Estimated by a model fitted to DFT

monoclinic ZrO2, molybdenum replacing a zirconium atom next to a potassium interstitial | estimated HSE06 | binding energy (positive if they attract) (Fermi level at the conduction band's bottom) 0.5 eV
GaN, diffusing Mn interstitials in charge state +4, wurtzite | estimated r2SCAN | diffusion barrier 1.88 eV